Surrogate-model predictions

zinc-blende GaAs (space group F-43m), Zr on Ga's site next to interstitial H / ML-hybrid DFT (HSE06) / binding energy (isolated defects minus complex) for Zr_{Ga}• + H_{i}• -> (Zr_{Ga}–H_{i})••: -0.18 eV
InGaZnO4 (space group P2/m), Se on O's site next to interstitial F, an ordered alloy / ML-predicted hybrid DFT (HSE06) / binding energy (isolated defects minus complex) for Se_{O}•• + F_{i}• -> (Se_{O}–F_{i})•••: 1.92 eV
polar orthorhombic hafnium oxide (space group Pca2_1), Mo-Ti pair (Mo_{Hf}–Ti_{Hf}) / ML-hybrid DFT (HSE06) / binding energy (isolated defects minus complex) for neutral defects: 0.08 eV
hexagonal La2O3 (space group P-3m1), S on O's site next to interstitial vanadium (V, which isn't a vacancy) / ML-estimated hybrid DFT (HSE06) / binding energy (isolated defects minus complex) for S_{O}•••• + vanadium_{i}••• -> (S_{O}–vanadium_{i})•••••••: -1.31 eV
alpha-gallium nitride, F-Ga pair (F_{N}–Ga_{i}) / ML-hybrid DFT (HSE06) / binding energy (isolated defects minus complex) for F_{N}× + Ga_{i}• -> (F_{N}–Ga_{i})•: 1.75 eV
cubic boron arsenide, C-Ga pair (C_{As}–Ga_{As}) / estimated hybrid DFT (HSE06) / binding energy (isolated defects minus complex) for neutral defects: 0.32 eV
4H-silicon carbide, Al-H pair (Al_{C}–H_{i}) / estimated hybrid DFT (HSE06) / binding energy (isolated defects minus complex) for neutral defects: 2.7 eV
alpha-quartz silica, Hf-Zn pair (Hf_{Si}–Zn_{Si}) / ML-estimated hybrid DFT (HSE06) / binding energy (isolated defects minus complex) for Hf_{Si}× + Zn_{Si}• -> (Hf_{Si}–Zn_{Si})•: 0.6 eV
zinc-blende aluminum arsenide (space group F-43m), Mg-Ni pair (Mg_{Al}–Ni_{Al}) / ML-estimated hybrid DFT (HSE06) / binding energy (isolated defects minus complex) for Mg_{Al}′ + Ni_{Al}× -> (Mg_{Al}–Ni_{Al})′: 0.1 eV
beta-gallium oxide (space group C2/m), Mo-Se pair (Mo_{Ga}–Se_{O}) / ML-estimated hybrid DFT (HSE06) / binding energy (isolated defects minus complex) for Mo_{Ga}••• + Se_{O}× -> (Mo_{Ga}–Se_{O})•••: 0.02 eV
monoclinic zirconia, Nb-Ta pair (Nb_{Zr}–Ta_{Zr}) / ML-estimated hybrid DFT (HSE06) / binding energy (isolated defects minus complex) for neutral defects: 0.39 eV
anatase titanium dioxide, B-Y pair (B_{Ti}–Y_{Ti}) / ML-predicted hybrid DFT (HSE06) / binding energy (isolated defects minus complex) for Fermi level at the host's own trapped hole's level: 0.69 eV
wurtzite AlN (space group P63mc), Lu on Al's site next to interstitial Mn / ML-estimated hybrid DFT (HSE06) / binding energy (isolated defects minus complex) for Fermi level at the valence band maximum: 0.1 eV
diamond-cubic Ge (space group Fd-3m), N on Ge's site next to P on Ge's site / estimated hybrid DFT (HSE06) / binding energy (isolated defects minus complex) for N_{Ge}′ + P_{Ge}• -> (N_{Ge}–P_{Ge})×: 1.1 eV
sphalerite (zinc sulfide), Cl-P pair (Cl_{S}–P_{Zn}) / ML-hybrid DFT (HSE06) / binding energy (isolated defects minus complex) for Fermi level in the middle of the gap: -0.1 eV
α-Al2O3 (space group R-3c), P on Al's site next to P on Al's site / ML-predicted hybrid DFT (HSE06) / binding energy (isolated defects minus complex) for Fermi level at the conduction band minimum: -0.66 eV
zincite (zinc oxide), S-Ti pair (S_{O}–Ti_{Zn}) / estimated hybrid DFT (HSE06) / binding energy (isolated defects minus complex) for S_{O}× + Ti_{Zn}• -> (S_{O}–Ti_{Zn})•: -0.08 eV
2H-tungsten disulfide (space group P6_3/mmc), Ga-Ti pair (Ga_{W}–Ti_{W}) / ML-estimated hybrid DFT (HSE06) / binding energy (isolated defects minus complex) for neutral defects: 0.2 eV
romarchite (tin monoxide), Lu-Y pair (Lu_{Sn}–Y_{Sn}) / ML-estimated hybrid DFT (HSE06) / binding energy (isolated defects minus complex) for Lu_{Sn}′ + Y_{Sn}• -> (Lu_{Sn}–Y_{Sn})×: 0.24 eV
MgO (space group Fm-3m), Y on Mg's site next to interstitial Na / ML-predicted hybrid DFT (HSE06) / binding energy (isolated defects minus complex) for Y_{Mg}× + Na_{i}• -> (Y_{Mg}–Na_{i})•: 0.07 eV
HfZrO4 (space group Pc), F on O's site next to In on Hf's site, an ordered alloy / estimated hybrid DFT (HSE06) / binding energy (isolated defects minus complex) for F_{O}• + In_{Hf}′ -> (F_{O}–In_{Hf})×: 0.44 eV
c-boron nitride, Ba-Mn pair (Ba_{B}–Mn_{i}) / estimated hybrid DFT (HSE06) / binding energy (isolated defects minus complex) for Ba_{B}× + Mn_{i}•• -> (Ba_{B}–Mn_{i})••: 2.4 eV
rutile GeO2 (space group P42/mnm), interstitial Cl next to interstitial Li / estimated hybrid DFT (HSE06) / binding energy (isolated defects minus complex) for Fermi level in the middle of the gap: 0.04 eV
2H-molybdenum disulfide, W-N pair (W_{Mo}–N_{i}) / ML-estimated hybrid DFT (HSE06) / binding energy (isolated defects minus complex) for Fermi level at the valence band maximum: 0.09 eV